ML estimates (not simulated directly).

Compound & Space group & Theory & Remark & Result \\
\hline
amorphous Si39Na28P19W14 oxide & - & ML-DFT (r2SCAN) & a learned potential made the glass & zero-frequency dielectric constant 5.8 \\
Pd5MnSc6 & Immm & ML-DFT (r2SCAN) & - & E_f -0.8 eV atom⁻¹ \\
I4/mcm AgAuF4(100) on Pnma Sb2S3(100) & - & ML-r2SCAN+rVV10 with HSE06 band edges & - & valence band offset of AgAuF4 with respect to Sb2S3 -1.3 eV \\
SnTi2HfC & P4/mmm & ML-DFT (r2SCAN) & - & predicted E_gap 0.0 eV \\